Machine-learning estimates, not calculations

ML-HSE06 predicts that the S-on-N substitution next to the Ca_B substitutional defect in BN in F-43m has a binding energy for Ca_B(+1) + S_N(+1) → Ca_B–S_N(+2) of 0.19 eV.
estimated HSE06 predicts that As on C's site next to Ba on C's site in diamond has a binding energy (positive if they attract) (As_C(+1) + Ba_C(-2) → As_C–Ba_C(-1)) of 2.09 eV.
surrogate HSE06 predicts that the P_Ga-Y_Zn pair in InGaZnO4 in P2/m (an ordered alloy) has a pair binding energy for a Fermi level at mid-gap of -0.42 eV.
estimated HSE06 gives a complex of C at an O site and a Li_i interstitial in wurtzite ZnO (remark: shallow levels aren't counted) a transition level above valence band (+1/0) of 1.41 eV.
surrogate HSE06 predicts that the nearest-neighbour pair of substitutional Ba on the Zr site and a single C atom replacing O in HfZrO4 in Pc (an ordered alloy) (remark: shallow levels aren't counted) has a transition level for +2/0 relative to the VBM of 3.22 eV.
estimated HSE06 gives the B_Zr-Ta_Zr complex in monoclinic ZrO2 (remark: shallow levels aren't counted) a ε(-1/-2) above the valence band maximum of 4.92 eV.
ML-predicted HSE06 gives Br hopping via vacancies in GaAs in F-43m (zinc-blende, on As's site, paired with a vacancy of As, charge +3) a rate-limiting migration barrier of 2.41 eV.
ML-HSE06 predicts that a Ti vacancy paired with a C interstitial in rutile TiO2 (remark: shallow levels aren't counted) has a E(+4/0) − E_VBM of 0.73 eV.
ML-HSE06 gives molybdenum on the tin site next to a chromium atom at an interstitial site in rutile SnO2 (remark: shallow levels aren't counted) a ε(+3/+2) − E_V of 1.44 eV.
ML-predicted HSE06 predicts that the Mg_La substitutional defect as a nearest neighbour of one C atom in place of a host La atom in rhombohedral perovskite LaAlO3 (remark: shallow levels aren't counted) has a charge transition level (0/-2) below the conduction band minimum of 1.73 eV.
ML-estimated HSE06 predicts that Se occupying one O site immediately neighbouring the Cu interstitial in zircon (ZrSiO4) (remark: shallow levels aren't counted) has a +4/+3 level, VBM-referenced of 0.44 eV.
ML-predicted HSE06 predicts that the nearest-neighbour configuration of Sr occupying one Al site and the La_Al substitutional defect in wurtzite AlN has a charge-conserving binding energy for La_Al(0) + Sr_Al(0) → La_Al–Sr_Al(0) of 0.24 eV.
ML-estimated HSE06 predicts that Y at a Hf site paired with a N atom at an interstitial site in monoclinic HfO2 (remark: shallow levels aren't counted) has a -1/-2 level relative to the VBM of 2.86 eV.
surrogate HSE06 gives the first-neighbour pair formed by the Cl interstitial and one Cl atom in place of a host S atom in zinc-blende ZnS in F-43m a binding energy in the neutral charge state of 3.11 eV.
estimated HSE06 predicts that Al on C's site next to B on C's site in 4H-SiC (remark: shallow levels aren't counted) has a location of ε(-1/-2) above the valence band edge of 2.27 eV.
ML-estimated r2SCAN gives the P_Al–V_Al complex in charge state -1 in Al2O3 (corundum) a hopping barrier for long-range diffusion of 2.67 eV.
estimated r2SCAN predicts that interstitial F atoms in Pt (fcc) has a rate-limiting migration barrier of 0.99 eV.
ML-predicted HSE06 predicts that the As interstitial in the 0 charge state in rock-salt MgO has a rate-limiting migration barrier of 0.58 eV.
ML-estimated HSE06 gives Pt on Si's site next to interstitial N in silicon (remark: shallow levels aren't counted) a +1/0 level relative to the VBM of 0.34 eV.
estimated HSE06 gives a V_O vacancy paired with a N atom at an interstitial site in alpha-quartz SiO2 in P3221 a binding energy in the neutral charge state of 2.31 eV.
ML-HSE06 gives the W_Ga-Mn_i complex in In0.5Ga0.5As, with In and Ga in alternate (001) planes (the real alloy is mostly random) a binding energy (positive if they attract) (Fermi level at mid-gap) of 0.17 eV.
surrogate HSE06 predicts that a nearest-neighbor pair of a W interstitial and Ge in place of one W atom in bulk 2H-WS2 has a binding energy of the pair in charge state 0 of 2.62 eV.
ML-estimated HSE06 gives a complex of the Ba-on-Sn substitution and substitutional Cu on the Sn site at nearest-neighbour separation in romarchite (SnO) a binding energy (positive if they attract) (Fermi level at the valence band's top) of 0.36 eV.
ML-predicted HSE06 predicts that F at an O site paired with Li in place of one In atom in bixbyite In2O3 in Ia-3 has an energy released by the reaction F_O(+1) + Li_In(+1) → F_O–Li_In(+2) of 0.33 eV.